BaAg2NiF6 in Pmmn by ML-r²SCAN+U shifted to the HSE06 gap -> birefringence at 589 nm 0.013